| Crystal | Symmetry | System | Theory | Remark | Result |
|---|---|---|---|---|---|
| MgAs₂ | P4₃2₁2, #96 | - | ML-r²SCAN | - | hole polaron binding 13.8 meV |
| CaMnCl₄ | P2/m, #10 | - | ML-r²SCAN+U+rVV10 shifted to the HSE06 gap | - | onset of direct absorption at 1 per μm 5.75 eV |
| vanadium dioxide (VO₂) | P2₁/c, #14 | - | ML-r²SCAN+U | - | mean phonon frequency 394 cm-1 |
| SrFeSeO₆ | C2, #5 | - | ML-r²SCAN+U | - | vibrational free energy (200 K) 61.6 meV/atom |
| Y2Fe2Ni7O13 | Fdd2 | - | ML-r²SCAN+U | - | lead of parallel spins over the best other order -145 meV per magnetic atom |
| SnGe₂S₆ | C2/c, #15 | - | ML-r²SCAN | - | predicted gap slope with log volume -0.33 eV |
| lithium niobate (LiNbO₃) | R3c, #161 | - | ML-GW (G0W0 from r²SCAN) | - | predicted band gap with spin-orbit coupling 5.44 eV |
| Y3Se4 | I-43d | (100) surface | ML-r²SCAN | - | tensile surface stress averaged over directions 0.94 N/m |
| Pm-3m PrCd(100) on Pnma PtSi(011), fit 4 | - | - | ML-r²SCAN+rVV10 | - | contact potential -2.27 eV |
| DyAgOS | Pcca, #54 | - | ML-HSE06 | 4f levels left out | predicted least direct gap 3.03 eV |
| Y6Ho9Sc20Co10 | P-6m2 | - | ML-r²SCAN | - | longitudinal sound speed 4.05 km/s |
| UCr2Si2 | I4/mmm | - | ML-r²SCAN | - | spin polarisation at Fermi level 31 % |
| Rb₃Ca₂I₂Br₅ | I4/mmm, #139 | - | ML-r²SCAN+SOC | - | conduction spin splitting 0.0 meV |
| Au₅Cu₂Ag₅ | C2/m, #12 | - | ML-r²SCAN | - | absorption of a small sphere in water (400 to 700 nm) 35.7 μm²/μm³ |
| Pt6AuSn2 | C2/m | - | ML-r²SCAN | - | mean interband ε2 from 800 to 2500 nm 39.0 |
| Cs₂SrGeBr₆ | Fm3̄m, #225 | - | ML-r²SCAN+SOC | - | conduction spin splitting coefficient α 0.0000 eV Å |